| compound | space group | system | theory | remark | result |
|---|---|---|---|---|---|
| Hg3Zn18SrS16O6 | Pm, #6 | - | ML-r2SCAN | - | total (electronic + ionic) dielectric constant 11.8 |
| CaGa2O7B2 | R-3c, #167 | (10-14) face | ML-r2SCAN+rVV10 | - | valence band maximum below the vacuum level 6.82 eV |
| Ca7Sr6 | R-3m, #166 | - | ML-PBEsol | - | enthalpy of formation 0.03 eV per atom |
| Ca8LiNaB6N12 | P21, #4 | - | ML-r2SCAN | without LO-TO splitting | maximum zone-center phonon frequency (no LO-TO splitting) 1752 1/cm |
| BiNa2KSe3 | P213, #198 | - | ML-r2SCAN+rVV10 | - | enthalpy of formation -1.04 eV per atom |
| RhFeBa3O6 | R-3c, #167 | at T = 300 K | ML-r2SCAN+U | - | isotopically pure lattice thermal conductivity 5.0 W/mK |
| Fe2Se3Te | P-62m | - | ML-r2SCAN+rVV10 | - | predicted band gap 0.00 eV |
| Sn2Ge7Si6 | C2221, #20 | - | ML-r2SCAN+rVV10 | - | predicted band gap 0.63 eV |
| ZrSiTe contact to ML SnS2 | - | - | ML-r2SCAN+rVV10 | - | energy per unit area to separate the interface into unrelaxed slabs 0.23 J/m2 |
| YNa2RbI6 | P-1, #2 | - | ML-r2SCAN+rVV10 | - | electron effective mass m* 2.39 m₀ |
| Na4H3Cl | R-3m, #166 | - | ML-r2SCAN | - | electron effective mass m* 0.57 m₀ |
| GaAs1−xSbx (x = 0.6875)/In0.5Al0.5As0.5625Sb0.4375 heterostructure, (001) orientation, at the in-plane lattice constant of Al0.5Ga0.5Sb | - | - | ML-HSE06 with spin–orbit coupling | this method failed a lab check | conduction band offset Ec(second layer) − Ec(first layer) 0.28 eV |